ML-r2SCAN predicts that LaAuSi (No. 216) has a high-frequency dielectric constant ε∞ of 23.8. ML-r2SCAN and r2SCAN+rVV10 predicts that VIn4Cu2Se7 (No. 162) has a high-frequency dielectric constant ε∞ of 10.0. ML-r2SCAN predicts that BaMoO4 (No. 88) has a high-frequency dielectric constant ε∞ of 3.38. ML-r2SCAN gives NbO2F (P63/m) an ε_elec from r2SCAN of 3.44.